Surrogate-model predictions for real and hypothetical materials.

Crystal; Symmetry; Case; Method; Remark; (0/1-) thermodynamic transition level above the valence band edge [eV]
SrLuO2Cl; Cmcm; Cl vacancy; ML-HSE06; further charges may be stable; 4.95
KPu(SO4)2; P-1; K monovacancy (VK); ML-HSE06; further charges may be stable; 0.63
Ca2PtO4; Pbam; N on O's site; ML-HSE06; further charges may be stable; 1.78
CdAl4As4Se; R3m; As monovacancy (VAs); ML-HSE06; further charges may be stable; 1.53
K2(N3)Br; P4/mbm; N monovacancy (VN); ML-DD-RSH-CAM; further charges may be stable; 5.55
magnesium monosulfide; Fm-3m; C substitutional on S (CS); ML-r²SCAN with HSE06 band edges; further charges may be stable; 1.74
Cd2GeSiAs4; I-4; Li on Cd's site; ML-DD-RSH-CAM; further charges may be stable; 0.00
CaSnAs2; I-42d; As monovacancy (VAs); ML-HSE06; further charges may be stable; 0.62
Mg2TeSe; Cm; I substitutional on Se (ISe); ML-HSE06; further charges may be stable; 3.12
Be4Al4SiGe3N12; Cc; Al antisite on the Ge site (AlGe); ML-r²SCAN with HSE06 band edges; further charges may be stable; 0.89
CuYSe2; C2/m, #12; Mn on the Y site; ML-DD-RSH-CAM; further charges may be stable; 0.13
Al3O3N; R-3m; Mg substitutional on Al (MgAl); ML-HSE06; further charges may be stable; 0.71
Sn3ZrO8; R-3m; Mn substitutional on Sn (MnSn); ML-DD-RSH-CAM; further charges may be stable; 3.37
Mg2InPN4; Pmn2_1; Fe substitutional on Mg (FeMg); ML-HSE06; further charges may be stable; 3.55
palladium(IV) oxide; P-3m1; Mo substitutional on O (MoO); ML-r²SCAN+rVV10 with HSE06 band edges; further charges may be stable; 1.94
CSn; F-43m; Sn interstitial (Sn_i); ML-HSE06; further charges may be stable; 1.22
YCuO2; P6_3/mmc; F substitutional on O (FO); ML-r²SCAN with HSE06 band edges; further charges may be stable; 2.67
calcium scandium oxide; Fd-3m; Sn substitutional on Sc (SnSc); ML-HSE06; further charges may be stable; 4.35
Hf7ZrO16; P-1; Al substitutional on Hf (AlHf); ML-r²SCAN with HSE06 band edges; further charges may be stable; 1.04
barium disulfide; C2/c; N substitutional on S (NS); ML-HSE06; further charges may be stable; 1.94
Cs2GeTe3O12; R-3m; Cs monovacancy (VCs); ML-HSE06; further charges may be stable; 0.58
Ga5As3S3; Pmm2; Er substitutional on As (ErAs); ML-r²SCAN with HSE06 band edges; "further charges may be stable; 4f levels left out"; 1.11
Zn2Cu4Ge2As2Se11; P-1; Se monovacancy (VSe); ML-r²SCAN with HSE06 band edges; further charges may be stable; 0.81
ScSbSe3S; P-1; Rh on Sc's site; ML-r²SCAN+rVV10 with HSE06 band edges; further charges may be stable; 0.96
K5LaBi4Te10; I4_1/a; Pm substitutional on K (PmK); ML-HSE06; "further charges may be stable; 4f levels left out"; 1.82
Ag3SbSe2S2; C2; Ta substitutional on Se (TaSe); ML-r²SCAN+rVV10 with HSE06 band edges; further charges may be stable; 0.89
BeCdZn2P4; P2_1; Zn monovacancy (VZn); ML-r²SCAN with HSE06 band edges; further charges may be stable; 0.09
trigonal trimagnesium diantimonide; -; Si substitutional on Sb (SiSb); ML-r²SCAN+rVV10 with HSE06 band edges; further charges may be stable; 0.00
K3Al3In2As4P2; Pnma; In antisite on the P site (InP); ML-HSE06; further charges may be stable; 0.77
zirconium orthogermanate; I4_1/amd; Fe substitutional on Zr (FeZr); ML-r²SCAN with HSE06 band edges; further charges may be stable; 1.46
lithium calcium germanate; I-42m; Li monovacancy (VLi); ML-r²SCAN with HSE06 band edges; further charges may be stable; 1.40
InAl7N8; Cm; C on N's site; ML-HSE06; further charges may be stable; 1.53